Crystal, Space group, System, Functional, Remark, Result
InGaAl2O6, C2/m, -, ML-HSE06 hybrid DFT, -, ion-clamped dielectric constant 3.28
amorphous Zr48Se34S18, -, -, ML-r²SCAN+rVV10, a learned potential made the glass, ρ 5.74 g cm⁻³
As (01-12)/SnS monolayer junction, -, -, ML-r²SCAN+rVV10, -, work per unit area to rigidly separate the interface 0.41 J/m^2
rutile-structured TiO2 (101) covered by Os (0001), -, -, ML-r²SCAN+rVV10 with HSE06 band edges, -, n-SBH 0.82 eV
Li2SbVO6, R3, Sb_{i}, "an ML model of the study of a defect (r²SCAN, against HSE06's band edges, with one trapped carrier's self-interaction removed)", further charges may be stable, "energy of formation of the defect with the Fermi energy at the gap centre, in the growth limit that favours it -0.78 eV"
"Si0.78125Ge0.125Sn0.09375/SiGe (Ge content 12.5%) heterojunction, coherently strained to (110)-oriented Ge", -, -, ML-HSE06 + spin-orbit coupling, this method failed a lab check, valence band offset ΔE_v (positive if lower in the second layer) 0.10 eV
Tl3PO3, R3m, -, ML-HSE06 hybrid DFT, -, estimated E_g 2.27 eV
Ta2C (0001) covered by Bi (0001), -, -, ML-r²SCAN+rVV10, this method failed a lab check, W_sep 1.81 J/m^2
Sr2Pd3Bi3, Immm, (010)-oriented surface, ML-r²SCAN+rVV10, -, work function 3.70 eV
Ba6SiBP2, C2/m, -, ML-r²SCAN+rVV10, -, estimated E_g 0.00 eV
Cs5KTi2O7, Pc, -, ML-r2SCAN meta-GGA, -, effective mass (holes) 13.8 mₑ
Ta2Se/MoSSe monolayer (S side down) junction, -, -, ML-r²SCAN+rVV10 with HSE06 band edges, this method failed a lab check, n-SBH 0.12 eV
a-As12Sb17Te60Se11, -, -, ML-r²SCAN+D3, a learned potential made the glass, formation energy per atom 0.04 eV/atom
C15H14ClB, Cc, -, ML-r²SCAN+rVV10, -, average electron effective mass 5.3 mₑ
Re3Sc, Pm-3n, (321)-oriented surface, ML-DFT (PBEsol), -, work function 3.87 eV
Ba3In2PtRh, P2_13, -, ML-r2SCAN meta-GGA, -, E_form -0.62 eV/atom
Cu3Au(111) on NbO(110) (niobium monoxide structure), -, -, ML-r²SCAN+rVV10, this method failed a lab check, W_sep 2.61 J/m^2
AgPtS2, P2/m, -, ML-evGW0, -, estimated E_g 0.85 eV
a-As27Sb35B7Se31, -, -, ML-r²SCAN+rVV10, a learned potential made the glass, ρ 5.16 g cm⁻³
a-Te0.77Nb0.23O1.36N0.503, -, -, ML-r2SCAN meta-GGA, a learned potential made the glass, zero-frequency dielectric constant 24.9
PtTe/HfSe2 monolayer junction, -, -, ML-r²SCAN+rVV10 with HSE06 band edges, this method failed a lab check, n-SBH 0.26 eV
PbF2 (110) covered by Ni (001), -, -, ML-r²SCAN+rVV10, this method failed a lab check, W_sep 0.87 J/m^2
chalcopyrite MgGeSb2, -, at T = 300 K, ML-r²SCAN+rVV10, -, lattice thermal conductivity κ_pure of isotopically pure material 8.5 W/(m·K)
C17H22N2O2, P1, -, ML-r2SCAN meta-GGA, -, "isotopically pure average lattice thermal conductivity at 300 K (r2SCAN, BTE) 1.50 W/(m·K)"
OsRh2Al2Ga5, I4/mmm, (211)-oriented surface, ML-r2SCAN meta-GGA, -, work function 4.43 eV
NbSi2, P6_222, (10-11)-oriented surface, an ML model of the study of adsorption in HSE06 (starting from r²SCAN's structures), -, adsorption energy E_ads of O at the HSE06 level -0.84 eV
W8SnBi, I4mm, (100)-oriented surface, ML-r2SCAN meta-GGA, -, surface energy γ 1.52 J/m^2
Sr3Pt/HfSiO4 interface, -, -, ML-r2SCAN meta-GGA, a learned potential made the glass, unrelaxed W_ad 2.20 J/m^2
amorphous 76.5WO3-23.5Bi2O3 (mol%), -, -, ML-r²SCAN with HSE06's shift, a learned potential made the glass; this method failed a lab check, estimated E_g (Tauc) 3.86 eV
"AlGaN (Al content 56.25%)/In0.375Al0.5Ga0.125N heterojunction, coherently strained to (10−10)-oriented GaN", -, -, ML-HSE06 + spin-orbit coupling, this method failed a lab check, conduction band offset ΔE_c (positive if lower in the first layer) -1.04 eV
In0.6875Al0.25Ga0.0625P/ZnSe0.8125Te0.1875 on In0.8125Al0.1875As(001), -, -, ML-HSE06 + spin-orbit coupling, this method failed a lab check, conduction band offset ΔE_c (positive if lower in the first layer) 0.02 eV
"Al0.1875Ga0.8125As0.0625P0.9375/GaP heterojunction, coherently strained to (001)-oriented GaAs", -, -, ML-HSE06 + spin-orbit coupling, this method failed a lab check, conduction band offset ΔE_c (positive if lower in the first layer) 0.00 eV